Ba3ZnP2O9 (P-3m1, trigonal) / ML-r²SCANh / ε(0): 18.2
Na2CdSi4O10 (P42/mmc, tetragonal) / ML-PBEsol+U / ε(0): 6.05
barium copper sulfur fluoride (P4/nmm, tetragonal) / ML-r2SCAN meta-GGA / ε(0): 13.3
Ti2Co2BiSb (F222, orthorhombic) / ML-r2SCAN meta-GGA / ε(0): 38.2
CsCd(CO2)3 (R3, rhombohedral) / ML-r2SCAN meta-GGA / ε(0): 6.19
CsTbSiS4 (P212121) / ML-r²SCAN and r²SCAN+rVV10 / ε(0): 8.9
Sc2VO3(AsO4) (Cm, monoclinic) / ML-r²SCAN+U and HSE06 / ε(0): 12.7
Pu6UV2Pt2O20 (P212121) / ML-r²SCAN+U and HSE06 / ε(0): 20.3